Machine-learning estimates for real and hypothetical materials (not simulated directly):

Within ML-r²SCAN+rVV10, monolayer MoSe2 on AuIn2(111) is found to have an unrelaxed W_sep of 0.4 J m-2. Ca6Y2Ho6Ga3 in P2 was studied in ML-PBEsol + spin-orbit coupling, where its bulk resistivity at room temperature equals 181 μΩ cm. Within ML-HSE06 + spin-orbit coupling, AlxGa1−xP (x = 0.125)/AlxGa1−xP (x = 0.3125) on InP(001) (remark: this method failed a lab check) is found to have a valence band offset ΔE_v (positive if lower in the second layer) of 0.1 eV. Within ML-HSE06, In2Pb in P-3m1 is found to have a predicted bandgap energy of 0.0 eV. Within ML-r2SCAN, Mg2ScInGa2O8 in R3 is found to have a r2SCAN-BTE orientationally averaged lattice thermal conductivity at room temperature in the isotopically pure limit of 14 W m⁻¹ K⁻¹. Within an ML model of a dielectric-dependent hybrid + spin-orbit coupling, SrZrxSn1−xO3 (x = 0.5)/LaInO3 on PbSnO3(001) (remark: this method failed a lab check) is found to have a valence band offset ΔE_v (positive if lower in the second layer) of -0.8 eV. amorphous In91Ag6Ga3 oxide was studied in ML-r²SCAN+rVV10 (remark: a learned potential made the glass), where its per-atom formation energy equals -1.7 eV/atom. Within ML-r2SCAN, Hf5Sn3 on a Ge(110) substrate is found to have an interfacial energy of 0.1 J m-2. Within ML-r²SCAN+rVV10, the (0 1 0) surface plane of Mg2HgZn2S5 in Imm2 is found to have an ionisation energy of 6.5 eV. VMoF8 in C2/m was studied in ML-r²SCAN+U, where its predicted bandgap energy equals 1.2 eV. the Au(111)/Nb2O5(111) (B-type pentoxide type) interface was studied in ML-r²SCAN+rVV10 with HSE06 band edges, where its n-type Schottky barrier equals 1.0 eV. glassy hafnium aluminum germanium oxynitride (Ge/(Hf+Al+Ge) = 0.11, Al/(Hf+Al+Ge) = 0.1, N/(N+O) = 0.49) was studied in ML-r²SCAN+rVV10 (remark: a learned potential made the glass), where its Young's modulus equals 160 GPa. Within ML-HSE06 + spin-orbit coupling, AlxGa1−xSb (x = 0.5)/In0.9375Al0.0625As0.5Sb0.5 on InAs(110) (remark: this method failed a lab check) is found to have a valence band offset ΔE_v (positive if lower in the second layer) of -0.1 eV. Within ML-r2SCAN, Pt2AgNi9 in I4_1 is found to have a bare plasma frequency ω_pl of 5.1 eV. HfCu3Si2 in C2/m was studied in ML-r2SCAN, where its bare plasma frequency ω_pl equals 3.8 eV. Within ML-r2SCAN, Tb3Cu4Sn4 in Immm is found to have a bare plasma frequency ω_pl of 3.1 eV.